This document contains no calculations or measurements, only machine-learned estimates of what each named method would give. Some random noise has been added.

Here the binding energy Eb (positive if bound) for neutral defects for Ca on C's site next to Fe on C's site in C (Fd-3m) is given by surrogate DFT-HSE06 as 2.8 eV.
In the surrogate DFT-r2SCAN description of the V<sub>3</sub>Si/Si(110) interface with an extra Na atom between lattice sites (remark: an idealized interface), the dopant segregation energy (positive if the dopant prefers the semiconductor interior to every interface site) is about -1.2 eV.
We consider Sn(100) in contact with NbO(110) (niobium monoxide type) across an interface containing 4.7e14 atoms/cm² of H (remark: not checked against measurements), for which the surrogate DFT-r2SCAN work of separation (relaxed separated slabs minus the joined interface, per unit area, with the impurity on its preferred side) is 1.2 J m⁻².
Surrogate r2SCAN+rVV10 puts the impurity-modified work of separation for La(001) on Hf-ended SrHfO<sub>3</sub>(101) (orthorhombic perovskite type) with C at a coverage of 0.78 ML where the two meet (remark: this method failed a lab check: a work of adhesion's change between two substrates) at about 1.8 J m⁻².
The surrogate DFT-r2SCAN number for the dopant segregation energy (best interface site relative to the semiconductor interior, negative if the interface is preferred) of Cl at an interstitial site at the PtSn<sub>2</sub>/Si(001) interface (remark: an idealized interface) is -3.34 eV.
Surrogate DFT-HSE06 | the Cr-Hf pair (Crᵢ–Hf_{Si}) in zinc-blende SiGe (ordered alloy structure) | binding energy (neutral defects, positive means attraction) | about 1.57 eV
In surrogate DFT-HSE06, the association energy (energy cost of separating the pair) for neutral pair from neutral constituents associated with a pair made of a N dopant on an As site and a Mo dopant on a B site in zinc-blende BAs is 2.6 eV.
System: the MgIn3V complex in diamond-cubic Ge (Fd-3m) (remark: all defects neutral); functional: surrogate DFT-HSE06; cumulative binding energy: about 4.3 eV.
System: the defect in Si made by adding an extra H atom between lattice sites to a dopant-vacancy complex of composition In3V (remark: all defects neutral); functional: surrogate DFT-HSE06; interstitial trapping energy: 1.9 eV.
Result for Re on Ge's site next to interstitial Cr in diamond-cubic Ge (Fd-3m), surrogate DFT-HSE06 level, complex binding energy (energy cost of separating the pair) for neutral defects: about 2.4 eV.
[surrogate DFT-r2SCAN] The relaxed work of adhesion for the Ta(110)/Ti-ended Ti<sub>5</sub>Si<sub>3</sub>(0001) (Mn5Si3 type) stack with Cr at an areal density of 4.2 nm^-2 between the layers (remark: not checked against measurements) is about 3.58 J m⁻².
Modelling RuO<sub>2</sub>(101) (rutile type) coated with Pd(001), with C impurities at 1.2e15 cm⁻² at the boundary (remark: not checked against measurements) with surrogate DFT-r2SCAN, one finds that the work of adhesion (energy per area to part the interface into relaxed surfaces, leaving the impurity where the energy is lower) is about 1.72 J m⁻².
The entry for the Au(111)/TaSi<sub>2</sub>(11-21) (C40 type) stack with 9.6 B atoms per square nanometre between the layers (remark: not checked against measurements) records the surrogate DFT-r2SCAN relaxed separation work as 1.72 J m⁻².
In surrogate DFT-HSE06, the pair binding strength (energy by which the neutral pair lies below its separate neutral constituents) associated with one B atom adsorbed on the sheet paired with the Cl_S substitutional defect at nearest-neighbour distance in MoS<sub>2</sub> monolayer is about 2.9 eV.
Method: surrogate DFT-HSE06; property: binding energy of the complex for neutral defects (positive = bound); structure: a nearest-neighbor Nᵢ–Li_Cd pair in CdTe; value: 0.5 eV.
The surrogate DFT-HSE06 result for the complex binding energy (isolated defects minus complex) for neutral defects of an interstitial Fe atom neighboring Br replacing Ge (Fe_i–Br_Ge) in zincblende SiGe (long-range-ordered alloy) is 1.5 eV.
The interface segregation energy (referenced to the dopant inside the semiconductor, negative if the best interface site attracts it) obtained with surrogate DFT-r2SCAN for one N atom in place of a host Si atom in the interfacial region of IrSi/Si(110) (remark: an idealized interface) is -1.31 eV.
For reference, the surrogate DFT-HSE06 binding energy (positive if they attract) (between neutral defects) for the Cu_i–Ni_i center in cubic zinc sulphide is about 0.50 eV.
